Estimates, from a fitted model

Columns: ML-estimated E_g [eV]; ML-estimated thermal conductivity [W/(m K)]; ML-estimated high-frequency dielectric constant; ML-estimated formation enthalpy [eV/atom]
Ta2Hf0.01Sn0.99PtO5: 1.35 3.48 7.7 -2.22
AuCrTe2: 0.08 1.15 15 -0.27
Cs4MgFe2F12: 3.81 1.53 2.3 -3.02
Na3ClO5: 6.11 1.89 2.1 -1.20
SrTa2As2O11: 3.81 2.50 3.5 -2.48
indium monoxide: 1.75 21.2 5.4 -1.59
LiAu(IO3)4 (space group P1): 2.69 1.20 4.2 -0.45
CsY3TiS2O13: 3.50 1.81 3.2 -2.88
Cd8SSe7: 1.74 3.78 6.1 -0.73
Cs2AgBiI5.04Br0.96 (space group Fm-3m): 1.96 0.292 5.5 -1.02
Cs3Mn0.5Mg1.5Cl7: 5.51 0.71 2.7 -2.22
Cs3Bi0.6Sb1.4Br9 (space group P-3m1): 2.43 0.261 4.5 -1.31
ZnS0.9Se0.1: 3.36 7.9 5.2 -1.04
Cs2Si2Rh: 1.09 3.02 9 -0.34
tin(II) metaphosphate: 5.13 2.64 3.0 -2.18
Mg1.4Zn0.6SiO4: 6.95 4.23 2.8 -2.99